nickel trialuminide (space group P63/mmc) by ML-DFT (r2SCAN) => shear elastic modulus 64 GPa
YHf11Ta3Co7B17 (space group P6/mmm) by ML-DFT (r2SCAN) => bulk elastic modulus 208 GPa
CsHgScTe3 (space group Cmcm), (010)-oriented surface, from the bulk band edges by ML-DFT (r2SCAN) => E_vac − E_VBM 2.5 eV
magnesium selenide (space group Fm-3m), vacancy-mediated Mg self-diffusion, ion charge: 2, path: the easiest by ML-r²SCAN+rVV10 on a learned potential's paths => migration energy 1.0 eV